ML-r²SCAN gives LaAgOS (space group P4bm, No. 100) a predicted band gap of 1.86 eV. ML-r²SCAN predicts that VNi2Pd6 (space group C2/m, No. 12) has a predicted band gap of 0.00 eV. ML-r²SCAN predicts that YCo2Al2B (space group R3m, No. 160) has a predicted band gap of 0.00 eV. ML-r2SCAN+rVV10 gives VH10S17O2F5 (space group Cmce) a predicted band gap of 1.13 eV. ML-r²SCAN gives HfSc5Nb8Ir (space group I4/mmm, No. 139) a predicted band gap of 0.00 eV. ML-r2SCAN+rVV10 gives Hg2Te(NTe3) (space group P21/c) a predicted band gap of 0.60 eV. ML-r²SCAN gives Ca2PrSi4 (space group Immm, No. 71) (remark: 4f levels left out) a predicted band gap of 0.00 eV. ML-r²SCAN predicts that BaYMgSbO6 (space group F-43m) has a predicted band gap of 4.12 eV.